# Output of a DFT surrogate for materials that may not exist (not calculations)

Crystal, Symmetry, Method, Remark, Result
Bi2AlSr(101) surface, "I4/mmm, #139", ML-r2SCAN+rVV10, -, work function φ 3.85 eV
In0.125Al0.6875Ga0.1875N/AlN on GaN(0001), -, ML-HSE06 + SOC, this method failed a lab check, valence band offset (first layer relative to the second layer) 0.16 eV
1L-MoTe2/a-La0.9Al0.1O1.09N0.27 interface, -, ML-r2SCAN with hybrid band edges, a learned potential made the glass; this method failed a lab check, conduction band offset (insulator relative to the semiconductor) 2.40 eV
PtRu5Zn3Mg6La2, "Imm2, #44", ML-r²SCAN, -, ω_p 2.95 eV